Estimated by a model fitted to DFT

According to ML-predicted r2SCAN, As atom at an interstitial site in charge state +3 in TiO2 (anatase) has a diffusion barrier of 1.38 eV.

At the surrogate HSE06 level, F on O's site next to S on O's site in quartz-type GeO2 shows a reaction energy gain for F_O(+1) + S_O(+2) → F_O–S_O(+3) of -0.71 eV.

According to ML-estimated HSE06, Nb on Sn's site next to interstitial Co in rutile SnO2 (remark: shallow levels aren't counted) has a depth of the +4/+3 level below the CBM of 2.5 eV.

According to estimated r2SCAN, the Ru interstitial [+2] in Si2N2O (space group Cmc21) (orthorhombic) has a migration barrier of 0.82 eV.